Output of a DFT surrogate for real and hypothetical materials (not first-principles results):

a-ZnO-ZrO₂-GeO₂-Ga₂O₃ (molar ratio 42.7:34.4:18.8:4.2) by ML-r²SCAN with HSE06's shift (remark: a learned potential made the glass; this method failed a lab check) => estimated Tauc optical gap 4.4 eV
a-Ta₂O₅-HfO₂-TeO₂-SiO₂ (molar ratio 55:17.1:15.5:12.4) by ML-r²SCAN with HSE06's shift (remark: a learned potential made the glass; this method failed a lab check) => estimated Tauc optical gap 4.6 eV
amorphous Si67In18Lu15 oxynitride with 34% N by ML-r²SCAN with HSE06's shift (remark: a learned potential made the glass; this method failed a lab check) => estimated Tauc optical gap 4.0 eV
amorphous P53Al47 oxynitride with 13% N by ML-r²SCAN with HSE06's shift (remark: a learned potential made the glass; this method failed a lab check) => estimated Tauc optical gap 6.3 eV
amorphous Si50Hf40Zr10 oxynitride with 50% N by ML-r²SCAN with HSE06's shift (remark: a learned potential made the glass; this method failed a lab check) => estimated Tauc optical gap 3.7 eV
a-S₂₉Ge₂₈Ti₂₈Se₁₅ by ML-r²SCAN with HSE06's shift (remark: a learned potential made the glass; this method failed a lab check) => estimated Tauc optical gap 1.6 eV
a-Y₂O₃-HfO₂-SiO₂ (molar ratio 66.7:20:13.3) by ML-r²SCAN with HSE06's shift (remark: a learned potential made the glass; this method failed a lab check) => estimated Tauc optical gap 5.4 eV
a-La₄₉Se₄₅Sb₆ by ML-r²SCAN with HSE06's shift (remark: a learned potential made the glass; this method failed a lab check) => estimated Tauc optical gap 2.3 eV
a-SrO-GeO₂ (molar ratio 61:39) by ML-r²SCAN with HSE06's shift (remark: a learned potential made the glass; this method failed a lab check) => estimated Tauc optical gap 4.5 eV
amorphous Zr66W34 oxynitride with 18% N by ML-r²SCAN with HSE06's shift (remark: a learned potential made the glass; this method failed a lab check) => estimated Tauc optical gap 3.5 eV
a-Si₀.₄₉In₀.₂₆B₀.₂₅O₁.₆₂N₀.₀₉ by ML-r²SCAN with HSE06's shift (remark: a learned potential made the glass; this method failed a lab check) => estimated Tauc optical gap 4.5 eV
amorphous Al60Hf34Si6 oxide by ML-r²SCAN with HSE06's shift (remark: a learned potential made the glass; this method failed a lab check) => estimated Tauc optical gap 5.9 eV
a-Te₄₉Zn₂₃As₁₈Ge₁₀ by ML-r²SCAN with HSE06's shift (remark: a learned potential made the glass; this method failed a lab check) => estimated Tauc optical gap 0.9 eV
amorphous Ge39S54Se7 by ML-r²SCAN with HSE06's shift (remark: a learned potential made the glass; this method failed a lab check) => estimated Tauc optical gap 1.9 eV
a-SiO₂-Ta₂O₅ (molar ratio 85.1:14.9) by ML-r²SCAN with HSE06's shift (remark: a learned potential made the glass; this method failed a lab check) => estimated Tauc optical gap 5.4 eV
a-SiO₂-B₂O₃-CaO-La₂O₃ (molar ratio 76.7:7.2:12.2:3.9) by ML-r²SCAN with HSE06's shift (remark: a learned potential made the glass; this method failed a lab check) => estimated Tauc optical gap 6.7 eV
amorphous Zr89Ge6Hf5 oxide by ML-r²SCAN with HSE06's shift (remark: a learned potential made the glass; this method failed a lab check) => estimated Tauc optical gap 5.1 eV
a-Ta₂O₅-Al₂O₃-TiO₂ (molar ratio 46.1:27.8:26.1) by ML-r²SCAN with HSE06's shift (remark: a learned potential made the glass; this method failed a lab check) => estimated Tauc optical gap 4.5 eV
a-Se₇₀As₁₉Te₁₁ by ML-r²SCAN with HSE06's shift (remark: a learned potential made the glass; this method failed a lab check) => estimated Tauc optical gap 1.2 eV
amorphous Ni72Mg28 oxide by ML-r²SCAN with HSE06's shift (remark: a learned potential made the glass; this method failed a lab check) => estimated Tauc optical gap 4.0 eV
a-Se₈₂Si₁₀Te₈ by ML-r²SCAN with HSE06's shift (remark: a learned potential made the glass; this method failed a lab check) => estimated Tauc optical gap 1.3 eV
a-Sb₆₂Ge₂₂S₁₆ by ML-r²SCAN with HSE06's shift (remark: a learned potential made the glass; this method failed a lab check) => estimated Tauc optical gap 0.3 eV
a-Si₀.₆₃Sr₀.₂₂B₀.₁₁Mg₀.₀₄O₀.₉₃N₀.₅ by ML-r²SCAN with HSE06's shift (remark: a learned potential made the glass; this method failed a lab check) => estimated Tauc optical gap 5.2 eV
a-Te₇₃As₁₇Si₁₀ by ML-r²SCAN with HSE06's shift (remark: a learned potential made the glass; this method failed a lab check) => estimated Tauc optical gap 0.7 eV